Estimated by a model fitted to DFT

estimated r²SCAN+rVV10 predicts that P63/mmc CaIn2P2(0001) on Pa-3 PtAs2(110) has a work of separation of 1.71 J/m².

estimated r²SCAN+rVV10 predicts that Pm-3m TbZn(110) on P-62m Pd2Ge(10-10) has a work of separation of 3.04 J/m².

estimated r²SCAN+rVV10 predicts that ZnSe(111)A/Ga2Te5(100) has a work of separation of 0.37 J/m².

estimated r²SCAN+rVV10 predicts that GaP(111)B/CaI2(0001) has a work of separation of 0.2 J/m².

estimated r²SCAN+rVV10 gives Nb3Te4(10-10)/Ti2AlN(0001) a work of separation of 2.3 J/m².

estimated r²SCAN+rVV10 predicts that IrGe4(10-11)/PtAs2(100) (remark: this method failed a lab check: work of separation) has a work of separation of 1.68 J/m².

estimated r²SCAN+rVV10 gives Sb2S3(101)/SiS2(010) a work of separation of 0.15 J/m².

estimated r²SCAN+rVV10 gives MoB(001)/AcOBr(001) (remark: this method failed a lab check: work of separation) a work of separation of 0.56 J/m².

estimated r²SCAN+rVV10 predicts that BP(110)/InGaO3(10-12) has a work of separation of 2.54 J/m².

estimated r²SCAN+rVV10 predicts that BaS3(100)/cubic SrZrO3(100) has a work of separation of 0.76 J/m².

estimated r²SCAN+rVV10 predicts that WSi2(001)/HfSiS(001) has a work of separation of 0.87 J/m².

estimated r²SCAN+rVV10 predicts that Pd(111)/LaZn5(0001) has a work of separation of 4.04 J/m².

estimated r²SCAN+rVV10 predicts that WN(10-10)/KO(110) (remark: this method failed a lab check: work of separation) has a work of separation of 0.67 J/m².

estimated r²SCAN+rVV10 predicts that V3Ge(110)/bcc W(110) has a work of separation of 5.8 J/m².

estimated r²SCAN+rVV10 predicts that NbGa3(101)/cubic CdSe(110) (remark: this method failed a lab check: work of separation) has a work of separation of 1.31 J/m².

estimated r²SCAN+rVV10 predicts that Ir(100)/ZnFe2O4(100) (remark: this method failed a lab check: work of separation) has a work of separation of 2.7 J/m².

estimated r²SCAN+rVV10 predicts that PdTe(10-10)/Ti3Al(0001) has a work of separation of 2.63 J/m².

estimated r²SCAN+rVV10 predicts that V6C5(0001)/tetragonal GeO2(101) (remark: this method failed a lab check: work of separation) has a work of separation of 3.51 J/m².

estimated r²SCAN+rVV10 predicts that Fm-3m Rh(110) on P4/mcc TaTe4(100) has a work of separation of 2.32 J/m².

estimated r²SCAN+rVV10 predicts that Nb(110)/Ca3GeO(011) (remark: this method failed a lab check: work of separation) has a work of separation of 2.34 J/m².

estimated r²SCAN+rVV10 gives RuB2(100)/HfS3(001) (remark: this method failed a lab check: work of separation) a work of separation of 1.02 J/m².

estimated r²SCAN+rVV10 gives LaPt2(111)/TmTl(111) a work of separation of 2.94 J/m².

estimated r²SCAN+rVV10 predicts that P21/m HfTe3(001) on P63/mmc MnAs(10-10) has a work of separation of 0.65 J/m².

estimated r²SCAN+rVV10 predicts that Pbam Pb3O4(110) on R3m InSe(0001) has a work of separation of 0.27 J/m².

estimated r²SCAN+rVV10 gives hexagonal NbN(10-12)/NdMg2(100) a work of separation of 3.45 J/m².

estimated r²SCAN+rVV10 predicts that NaI(110)/tetragonal ZrO2(100) has a work of separation of 0.64 J/m².

estimated r²SCAN+rVV10 gives HoMg(100)/Hf(0001) a work of separation of 2.69 J/m².

estimated r²SCAN+rVV10 gives Pm-3m MgPd(110) on Pmmn Cu3Sn(001) a work of separation of 2.19 J/m².

estimated r²SCAN+rVV10 gives Nb2AlC(0001)/PtSe2(0001) a work of separation of 2.63 J/m².

estimated r²SCAN+rVV10 gives NaMgF3(001)/GdGaO3(100) a work of separation of 2.28 J/m².

estimated r²SCAN+rVV10 predicts that Y2MoO6(100)/CuBSe2(101) has a work of separation of 0.85 J/m².

estimated r²SCAN+rVV10 gives Ti5Si3(10-10)/FeAl6(100) a work of separation of 3.3 J/m².